amorphous N48Co31P21 oxide was studied in ML-DFT (r2SCAN) (remark: a learned potential made the glass), where its zero-frequency dielectric constant equals 8.6.

Within ML-r²SCAN+rVV10, Ba3Pd2 in R-3, no. 148 is found to have a formation energy from the elements of -0.47 eV per atom.

KMgHCl2 in P-4, no. 81 was studied in ML-r²SCAN+rVV10, where its K_0 equals 25.6 GPa.

Within ML-r²SCAN+rVV10, amorphous 53.7ZrO2-22Al2O3-24.4HfO2 (mol%) (remark: a learned potential made the glass) is found to have an energy of formation ΔE_f of -3.53 eV per atom.

Interstitial Te in Bi2TeO6 in P21/c was studied in ML-r²SCAN with HSE06 band edges (remark: further charges may be stable), where its transition level ε(0/−) measured from the VBM equals 3.35 eV.

the interface between Os(0001) and YF3(010) was studied in ML-r²SCAN+rVV10 with HSE06 band edges, where its n-type SBH equals 4.05 eV.

AgCu2F6 in P21/c was studied in ML-DFT (r2SCAN), where its average electron effective mass equals 7.9 m_0.

Within ML-hybrid DFT (HSE06), ZnMo2O5 in Immm, no. 71 is found to have a predicted E_gap of 0.14 eV.

Within ML-DFT (r2SCAN), a film of RhBi on GaAs(100) is found to have a γ_int of 0.61 J/m².

Within an ML model of a dielectric-dependent hybrid+SOC, the β-Ga1.5Al0.5O3–β-Al0.25In0.25Ga1.5O3 heterointerface grown on β-In0.5Ga1.5O3(010) (remark: this method failed a lab check) is found to have a barrier height for holes going from β-Al0.5Ga1.5O3 to β-Al0.25In0.25Ga1.5O3 of 0.08 eV.

the Ga0.1875In0.8125As–In0.5Ga0.5As0.3125Sb0.6875 heterointerface grown on GaAs(001) was studied in ML-HSE06+SOC (remark: this method failed a lab check), where its barrier height for holes going from In0.8125Ga0.1875As to In0.5Ga0.5As0.3125Sb0.6875 equals -0.74 eV.

Within ML-r²SCAN+rVV10 with HSE06 band edges, orthorhombic CdP2(100) with a cubic Al(100) overlayer (remark: this method failed a lab check) is found to have an n-type SBH of 1.03 eV.

Within ML-hybrid DFT (HSE06), Cu3Te3Se8O4 in P2/c, no. 13 is found to have a predicted E_gap of 0.75 eV.

Within ML-hybrid DFT (HSE06), Al3In9Ga4As16 in P-43m, no. 215 is found to have an ε_∞ of 10.7.

the ZnSe–ZnTe heterointerface grown on GaP0.875Sb0.125(001) was studied in ML-HSE06+SOC (remark: this method failed a lab check), where its barrier height for electrons going from ZnSe to ZnTe equals 0.32 eV.

the β-Ga1.25Al0.75O3–β-Ga0.5Al1.5O3 heterointerface grown on β-Al0.25Ga1.75O3(−201) was studied in an ML model of a dielectric-dependent hybrid+SOC (remark: this method failed a lab check), where its barrier height for electrons going from β-Al0.75Ga1.25O3 to β-Al1.5Ga0.5O3 equals 0.64 eV.